Predictions of a model fitted to DFT for materials that may not exist (not calculations):

Crystal; Symmetry; Case; Functional; Result
SrFeGe2; C2/m; (11-2) surface plane; ML-r²SCAN; work function φ 3.53 eV
Zr2AgSi2; C2/m; -; ML-r²SCAN; formation enthalpy -0.66 eV/atom